Surrogate-model predictions

compound; method; remark; interfacial work of separation [J/m2]
R32 Ni3S2(10-11) on F-43m GaAs(100); estimated r2SCAN+rVV10; this method failed a lab check: work of separation; 1.3
monoclinic TaSb2 (10-1)/tetragonal Ti2N (111) interface; estimated r2SCAN+rVV10; -; 2.7
fluorite-type NiSi2 (111)/hexagonal HfB2 (0001) interface; estimated r2SCAN+rVV10; -; 4.2
P4/mbm YB4(100) on I4/mmm Mn2Au(110); estimated r2SCAN+rVV10; -; 2.1
Cmcm ZrSi(010) on I4/mmm Na2HgO2(001); estimated r2SCAN+rVV10; this method failed a lab check: work of separation; 0.4
tetragonal CuAl2 (211)/rhombohedral KSmS2 (10-14) interface; estimated r2SCAN+rVV10; this method failed a lab check: work of separation; 0.9
I4/mmm TaNi2(001) on Fm-3m PbTe(100); estimated r2SCAN+rVV10; this method failed a lab check: work of separation; 2.2
trigonal BeF2 (10-10)/monoclinic AlWO4 (20-1) interface; estimated r2SCAN+rVV10; -; 1.2
tetragonal Ba2PbO4 (112)/hexagonal LaSeF (0001) interface; estimated r2SCAN+rVV10; -; 1.7
cubic Rb2TeCl6 (110)/rhombohedral Sr2NI (0001) interface; estimated r2SCAN+rVV10; -; 0.4
CsCl-type PrHg (100)/monoclinic InGa3N4 (010) [wurtzite (11-20)] interface; estimated r2SCAN+rVV10; this method failed a lab check: work of separation; 3.1
rock-salt HoAs (100)/tetragonal NbP (001) interface; estimated r2SCAN+rVV10; -; 2.5